Properties predicted by machine learning:

formula  space group  system  functional  formation energy E$_f$ [eV]
HfAl8Si7  R3m  neutral Al vacancy, Al-rich  ML-DFT (r2SCAN)  1.4
orthorhombic Re$_2$GeB$_2$Os$_4$  Amm2, no. 38  neutral V$_\text{B}$, in the boron-rich limit  ML-DFT (r2SCAN)  1.4